## Sc12Bi12Pd2PtRh (Im-3m)
ML-DFT-r2SCAN results
color coordinate L*: 75.8

## CuYSnS3 (Cmc21)
ML-DFT-r2SCAN results
characteristic Debye temperature Θ: 285 K

## ScGaP2O8 (P2), at 300 K
ML-r²SCAN+U results
heat-capacity-weighted mean anharmonic linewidth relative to frequency (%): 2.67

## CaCuAsO6 (P-31c)
ML-r²SCAN shifted to the HSE06 gap results
Δn at 589 nm: 0.46

## K2ScNpS4 (P2/m), potassium on the scandium site
ML-r²SCAN+rVV10 with HSE06 band edges results
remark: further charges may be stable
(0/-) CTL below the CBM: 1.40 eV

## BaLi2ThFe3N5 (Pm)
ML-DFT-r2SCAN results
volume per atom: 13.1 Å3/atom

## C12H15Cl2AcN4O (P-1)
ML-r²SCAN+SOC results
conduction-band spin splitting: 0.0 meV

## Cs3Ce3TaNi3Se10 (P21/m)
ML-r²SCAN+rVV10 results
cohesive energy: 4.70 eV atom⁻¹

## Hf8Zr4Si7C (Cmm2)
ML-DFT-r2SCAN results
DOS(E_F) (with SOC): 0.530 per eV per atom

## La2VIrO6 (P21/c)
ML-r²SCAN+U shifted to the HSE06 gap results
zero-frequency electronic refractive index: 2.48

## I4/m Nb5Se4(100) on I4/mmm La2O2Te(101), fit 2
ML-r²SCAN+rVV10 with HSE06 band edges results
remark: this method failed a lab check
p-type SBH: 0.41 eV

## C7H15N3O6 (P1), (001) facet
ML-DFT-r2SCAN results
isotropic surface stress f (tensile positive): 0.18 N/m